# Estimates from a network trained on simulations for known or invented materials (not first-principles results)

ML-r²SCAN predicts that a-As-S-Te-Ge (27 at.% S, 24 at.% Te and 19 at.% Ge, balance As) (remark: a learned potential made the glass) has a static dielectric constant ε_0 of 13.7.
ML-r²SCAN gives amorphous lanthanum zirconium niobium oxide (La₀.₄₉Zr₀.₄₄Nb₀.₀₇O₁.₇₉) (remark: a learned potential made the glass) a static dielectric constant ε_0 of 24.6.
ML-r²SCAN predicts that amorphous Sn39Zn35P26 oxide (remark: a learned potential made the glass) has a static dielectric constant ε_0 of 11.1.
ML-r²SCAN gives a-(Hf₀.₉₈Ti₀.₀₂)O₂ (remark: a learned potential made the glass) a static dielectric constant ε_0 of 19.5.